Rough figures, taken from calculations and perturbed at random

When a Sc-for-Mg substitution next to a missing Mg atom in periclase (magnesia) is calculated with approximate HSE06, the complex binding energy for Fermi energy at the conduction band edge (positive means attraction) is 0.74 eV.
When Ti on Hf's site next to a vacancy of O in monoclinic HfO2 in P21/c is calculated with approximate HSE06, the (+/0) donor level above the valence band is 3.75 eV.
We ran approximate HSE06 on a Ge-for-Si substitution next to a missing Si atom in beta-silicon nitride (remark: Ge_Si–v_Si can rearrange into a lower defect) and found that its (−/2−) double acceptor level above the valence band is 1.22 eV.
We ran approximate HSE06 on a C-for-Si substitution next to a Cu interstitial defect in alpha-quartz silicon dioxide (remark: C_Si–Cu_i can rearrange into a lower defect) and found that its (2+/+) double donor level above the valence band is 1.83 eV.
When F on C's site next to vanadium (V, which isn't a vacancy) on Si's site in 4H-SiC in P63mc is calculated with approximate HSE06, the complex binding energy for (F_C–vanadium_Si)′ formed from F_C× + vanadium_Si′ (positive means attraction) is 2.3 eV.
When a Ca-for-Al substitution next to a Zr-for-Al substitution in α-aluminum oxide in R3̄c is calculated with approximate HSE06, the (2+/+) double donor level above the valence band is 0.75 eV.
When a W-for-Mo substitution next to a missing Mo atom in 2H-molybdenum disulphide is calculated with approximate HSE06 (remark: W_Mo–v_Mo(-3) may not be converged), the (2−/3−) triple acceptor level above the valence band is 0.85 eV.
We ran approximate HSE06 on a N-for-O substitution next to an Y-for-Sn substitution in alpha-stannous oxide (remark: N_O–Y_Sn(0) has rearranged away from the named sites) and found that its complex binding energy for neutral pair from neutral constituents (positive means attraction) is 0.66 eV.
We ran approximate HSE06 on substitutional B next to substitutional Be in cubic diamond (carbon) and found that its complex binding energy for Fermi energy at mid-gap (positive means attraction) is -0.52 eV.
When Ga on Hf's site next to Y on Hf's site in HfZrO4 in Pc (an ordered alloy) is calculated with approximate HSE06 (remark: the host may rearrange around Ga_Hf–Y_Hf(+2); the host may rearrange around Ga_Hf–Y_Hf(+1)), the (2+/+) double donor level above the valence band is 0.34 eV.
When a Fe-for-Ga substitution next to a missing N atom in wurtzite gallium(III) nitride in P6₃mc is calculated with approximate HSE06, the complex binding energy for (Fe_Ga–V_N)× formed from Fe_Ga′ + V_N• (positive means attraction) is 1.15 eV.
When a Li-for-Ga substitution next to a H interstitial defect in β-gallium(III) oxide is calculated with approximate HSE06, the (+/0) donor level below the conduction band is 3.45 eV.